Predictions of a model fitted to DFT for real and hypothetical materials (not first-principles results):

Task: estimate the ML-DFT-r2SCAN result for monoclinic K4Rb2Mn2WO9 (P21/m).
Answer: ε(0) 10.1

Task: estimate the ML-DFT-r2SCAN result for orthorhombic Tl2ZrO5 (Amm2).
Answer: ε(0) 24.3

Q: What does ML-PBE0 give for rhombohedral Ag2RbTaO4 (R-3)?
A: The ε(0) is 7.2.

Q: What does ML-r2SCAN+U and PBEsol+U give for rhombohedral Rb4LaHf3ScSn3S12 (R3m)?
A: The ε(0) is 26.0.

Task: estimate the ML-DFT-r2SCAN result for orthorhombic ordered In0.5Ga0.5F2 (Pnma).
Answer: ε(0) 24.6

Q: What does ML-r2SCAN+U and HSE06 give for monoclinic RaCaCrF7 (P21/c)?
A: The ε(0) is 8.1.

Q: What does ML-r2SCAN+U, with HSE06's ε∞ give for NiSn(BO3)2 (R-3)?
A: The ε(0) is 8.1.

Q: What does ML-r2SCAN and r2SCAN+rVV10 give for C21H36O8 (P1)?
A: The ε(0) is 3.62.

Q: What does ML-r2SCAN+U and HSE06 give for MgCrP4O12 (C2/c)?
A: The ε(0) is 5.38.

Q: What does ML-DFT-r2SCAN give for NaTaO2F2 (P21/c)?
A: The ε(0) is 14.3.

Task: estimate the ML-r2SCAN+rVV10 result for triclinic C15H15MnN5O4 (P-1).
Answer: ε(0) 4.42

Q: What does ML-DFT-HSE06 give for triclinic rubidium aluminum sulfate (RbAl(SO4)2) (P-1)?
A: The ε(0) is 6.06.

Q: What does ML-DFT-r2SCAN give for Mg2(AsO4)F (Pbcn)?
A: The ε(0) is 6.51.

Task: estimate the ML-DFT-r2SCAN result for monoclinic KH5C3N5O6 (Pc).
Answer: ε(0) 5.31

Q: What does ML-DFT-r2SCAN give for orthorhombic Sr3Ga8SiPbS18 (Fddd)?
A: The ε(0) is 14.4.

Q: What does ML-DFT-r2SCAN give for monoclinic RbPa(PO4)2 (P21)?
A: The ε(0) is 8.4.